Q: What does ML-r²SCAN+rVV10 give for an orthorhombic SrCaGe(100)/monoclinic Ga2O3(100) stack (remark: this method failed a lab check)?
A: The work of separation is 1.0 J/m².

Q: What does ML-r²SCAN+rVV10 give for a hexagonal C(0001)/monoclinic ScTaO4(110) stack (remark: this method failed a lab check)?
A: The work of separation is 0.3 J/m².

Q: What does ML-r²SCAN+rVV10 give for an orthorhombic SrBi2Ta2O9(100)/SiO2(110) (I-42d) stack (remark: this method failed a lab check)?
A: The work of separation is 2.4 J/m².

Task: estimate the ML-r²SCAN+rVV10 result for a tetragonal YSi2(103)/cubic AlAs(110) stack (remark: this method failed a lab check).
Answer: work of separation 0.9 J/m²

Q: What does ML-r²SCAN+rVV10 give for an orthorhombic LiC(101)/hexagonal SrIn2P2(10-10) stack, coincidence cell 4 (remark: this method failed a lab check)?
A: The work of separation is 0.4 J/m².

Task: estimate the ML-r²SCAN+rVV10 result for an orthorhombic IrGe(011)/SnSe(111) (Cmcm) stack (remark: this method failed a lab check).
Answer: work of separation 1.1 J/m²

Q: What does ML-r²SCAN+rVV10 give for a CsCl-type PrMg(110)/rhombohedral SmSI(0001) stack (remark: this method failed a lab check)?
A: The work of separation is 0.4 J/m².

Q: What does ML-r²SCAN+rVV10 give for a Mn5Si3-type Y5Si3(0001)/bct Pa(110) stack (remark: this method failed a lab check)?
A: The work of separation is 2.4 J/m².